Estimated by a model fitted to DFT

film of trigonal Co<sub>2</sub>AlSi<sub>2</sub>(11-20) on tetragonal Ba<sub>2</sub>OTe(001) by estimated r²SCAN+rVV10 (remark: this method failed a lab check: work of separation) → interface separation energy 0.6 J/m^2
P6/mmm TaB2(0001) on I4/mcm CoSn2(100) by estimated r²SCAN+rVV10 → interface separation energy 3 J/m^2